ML estimates for known or invented materials:

ML-r²SCAN+rVV10 predicts that amorphous Hf92B8 oxide (remark: a learned potential made the glass) has a volumetric mass density of 9.10 g/cm^3.
ML-r²SCAN+rVV10 gives amorphous Ge62Se26Te12 (remark: a learned potential made the glass) a volumetric mass density of 5.09 g/cm^3.
ML-r²SCAN+rVV10 gives a-Ta2O5-TiO2-Nb2O5 (molar ratio 48:37.4:14.6) (remark: a learned potential made the glass) a volumetric mass density of 6.26 g/cm^3.
ML-r²SCAN+rVV10 gives a-SrO-Ga2O3 (molar ratio 69.3:30.7) (remark: a learned potential made the glass) a volumetric mass density of 4.72 g/cm^3.
ML-r²SCAN+rVV10 gives amorphous Hf74Zn26 oxide (remark: a learned potential made the glass) a volumetric mass density of 8.81 g/cm^3.
ML-r²SCAN+rVV10 predicts that a-PbO-TeO2-WO3-SrO (molar ratio 42:33:14:11) (remark: a learned potential made the glass) has a volumetric mass density of 6.85 g/cm^3.
ML-r²SCAN+rVV10 gives amorphous B52Si39Ta9 oxide (remark: a learned potential made the glass) a volumetric mass density of 2.59 g/cm^3.
ML-r²SCAN+rVV10 predicts that a-SiO2-MgO-WO3 (molar ratio 53:24:23) (remark: a learned potential made the glass) has a volumetric mass density of 3.61 g/cm^3.
ML-r²SCAN+rVV10 gives a-SiO2-B2O3-Na2O (molar ratio 75:13.8:11.2) (remark: a learned potential made the glass) a volumetric mass density of 2.21 g/cm^3.
ML-r²SCAN+rVV10 gives amorphous Si69Y16P9Nb6 oxide (remark: a learned potential made the glass) a volumetric mass density of 2.88 g/cm^3.
ML-r²SCAN+rVV10 gives amorphous S91Mg6P3 oxide (remark: a learned potential made the glass) a volumetric mass density of 2.84 g/cm^3.
ML-r²SCAN+rVV10 gives a-SnO2-ZnO-Al2O3 (molar ratio 52.3:34.1:13.6) (remark: a learned potential made the glass) a volumetric mass density of 5.68 g/cm^3.
ML-r²SCAN+rVV10 gives a-Se69Ge16Si15 (remark: a learned potential made the glass) a volumetric mass density of 3.70 g/cm^3.
ML-r²SCAN gives a-N69P16Y15 (remark: a learned potential made the glass) a volumetric mass density of 4.16 g/cm^3.
ML-r²SCAN+rVV10 predicts that amorphous W70Al20Zr10 oxynitride with 6% N (remark: a learned potential made the glass) has a volumetric mass density of 5.32 g/cm^3.
ML-r²SCAN+rVV10 predicts that a-Al2O3-TiO2-ZrO2 (molar ratio 27.4:48.4:24.2) (remark: a learned potential made the glass) has a volumetric mass density of 4.00 g/cm^3.
ML-r²SCAN+rVV10 gives a-Al2O3-HfO2-GeO2 (molar ratio 32.5:45:22.5) (remark: a learned potential made the glass) a volumetric mass density of 5.90 g/cm^3.
ML-r²SCAN+rVV10 gives amorphous Al55Si35Ca10 oxide (remark: a learned potential made the glass) a volumetric mass density of 2.76 g/cm^3.
ML-r²SCAN+rVV10 gives amorphous Ta82Fe12Ti6 oxide (remark: a learned potential made the glass) a volumetric mass density of 7.22 g/cm^3.
ML-r²SCAN+rVV10 predicts that amorphous Al75Si22Sc3 oxynitride with 14% N (remark: a learned potential made the glass) has a volumetric mass density of 3.04 g/cm^3.
ML-r²SCAN+rVV10 predicts that a-ZrO2-TiO2-GeO2 (27 mol% TiO2 and 15 mol% GeO2, balance ZrO2) (remark: a learned potential made the glass) has a volumetric mass density of 4.93 g/cm^3.
ML-r²SCAN+rVV10 gives amorphous B2O3-doped Al2O3 (17 mol% B2O3) (remark: a learned potential made the glass) a volumetric mass density of 3.00 g/cm^3.
ML-r²SCAN+rVV10 gives a-As52Te37In11 (remark: a learned potential made the glass) a volumetric mass density of 5.39 g/cm^3.
ML-r²SCAN+rVV10 gives a-ZnO-SiO2-SnO2 (molar ratio 59:22:19) (remark: a learned potential made the glass) a volumetric mass density of 5.04 g/cm^3.
ML-r²SCAN+rVV10 predicts that a-Zn0.74In0.14Ga0.12O1.13 (remark: a learned potential made the glass) has a volumetric mass density of 5.73 g/cm^3.
ML-r²SCAN+rVV10 gives a-Se36Ge35As24Sb5 (remark: a learned potential made the glass) a volumetric mass density of 4.84 g/cm^3.
ML-r²SCAN+rVV10 gives a-Si0.93Al0.05B0.02O1.24N0.48 (remark: a learned potential made the glass) a volumetric mass density of 2.51 g/cm^3.
ML-r²SCAN+rVV10 predicts that a-SiO2-SrO-Al2O3 (molar ratio 54.7:33.5:11.7) (remark: a learned potential made the glass) has a volumetric mass density of 3.17 g/cm^3.
ML-r²SCAN+rVV10 predicts that a-B2O3-P2O5-SiO2 (molar ratio 51.4:32.1:16.5) (remark: a learned potential made the glass) has a volumetric mass density of 2.22 g/cm^3.
ML-r²SCAN+rVV10 gives a-GeO2-TeO2 (34 mol% TeO2, balance GeO2) (remark: a learned potential made the glass) a volumetric mass density of 4.58 g/cm^3.
ML-r²SCAN+rVV10 gives a-HfO2-SiO2-ZnO (molar ratio 63:31:6) (remark: a learned potential made the glass) a volumetric mass density of 6.97 g/cm^3.
ML-r²SCAN+rVV10 predicts that a-In2O3-GeO2-SnO2 (molar ratio 24.2:38.5:37.3) (remark: a learned potential made the glass) has a volumetric mass density of 6.07 g/cm^3.